Compound & Space group & Theory & Estimated energy gap [eV] \\
\hline
Au1 Hf3 Mn2 & P4/mmm, tetragonal & ML-r2SCAN & 0.0 \\